Read every value below as a machine-learned estimate of what the stated method would give, not as a calculation or measurement. Some random noise has been added.

Method: ML-predicted DFT-r2SCAN; property: relaxed separation energy per unit area; structure: C-terminated W2C(110) coated with Sb(0001), with 12.5 sulfur atoms per square nanometre at the boundary (remark: not checked against measurements); value: 0.2 J m-2.
Turning to Y(0001) bonded to polar orthorhombic hafnia-type HfO2(210) with 9.6 hydrogen atoms per square nanometre in between (remark: not checked against measurements), the ML-predicted DFT-r2SCAN relaxed separation work (lower of the values for leaving the impurity on the film or on the substrate) amounts to 2.2 J m-2.
Modelling Bi(0001) on rutile-type SiO2(110) with 8.7e14 atoms/cm² of silicon where the two meet (remark: this method failed a lab check: a work of adhesion's change between two substrates) with ML-predicted r²SCAN+rVV10, one finds that the work of adhesion (energy per area to part the interface into relaxed surfaces, leaving the impurity where the energy is lower) is about 0.7 J m-2.
The interfacial work of separation (both surfaces relaxed, impurity retained by the one that binds it more strongly) for the interface between Cu(111) and Zr-terminated ZrB2(0001) containing 6.6 atoms/nm² of boron (remark: not checked against measurements), according to ML-predicted DFT-r2SCAN, is 3.89 J m-2.
Our ML-predicted r²SCAN+rVV10 estimate of the impurity-modified work of separation for an interface holding phosphorus impurities at 7.5e14 cm⁻² between Ir(001) and LiYF4(112) (remark: this method failed a lab check: a work of adhesion's change between two substrates) is 0.42 J m-2.
Entry for the Ni(111)-on-Y2O3(110) interface carrying 0.38 ML of carbon (remark: not checked against measurements): ML-predicted DFT-r2SCAN work of separation = 1.32 J m-2.
[ML-predicted DFT-r2SCAN] The work of separation for the In(101)/HfSiO4(101) interface after the addition of 2.3 atoms of oxygen per square nanometre (remark: not checked against measurements) is about 1.3 J m-2.
The ML-predicted r²SCAN+rVV10 data give the relaxed work of separation (impurity left on the energetically preferred surface) for the Cr(110)-on-TiB(101) interface carrying nitrogen impurities at 2.9e14 cm⁻² (remark: this method has passed no lab check, and failed one on pairs that react) as 3.19 J m-2.
The table lists the ML-predicted r²SCAN+rVV10 work of adhesion (energy per area to part the interface into relaxed surfaces, leaving the impurity where the energy is lower) for the Au(001)-on-Sc2O3(110) interface carrying oxygen at a coverage of 0.62 ML (remark: this method failed a lab check: a work of adhesion's change between two substrates) as about 1.5 J m-2.
Using ML-predicted r²SCAN+rVV10, we find that the film-substrate work of separation (including relaxation, with the impurity remaining on the surface where it is more stable) for the Al(111)/tetragonal zirconia-type HfO2(101) stack with 11.1 atoms of oxygen per square nanometre between the layers (remark: this method failed a lab check: a work of adhesion's change between two substrates) is 1.9 J m-2.
The table lists the ML-predicted r²SCAN+rVV10 work of separation (relaxed separated slabs minus the joined interface, per unit area, with the impurity on its preferred side) for W(110) bonded to WC-terminated W2C(110) with a sheet density of 8.8e14 aluminum atoms per cm² in between (remark: this method has passed no lab check, and failed one on pairs that react) as 3.6 J m-2.
The ML-predicted r²SCAN+rVV10 result for the work of adhesion (energy per area to part the interface into relaxed surfaces, leaving the impurity where the energy is lower) of an overlayer of Al(111) on Hf-terminated HfB2(0001) with chlorine at a dose of 1.0e15 cm^-2 at the buried interface (remark: this method has passed no lab check, and failed one on pairs that react) is 0.5 J m-2.
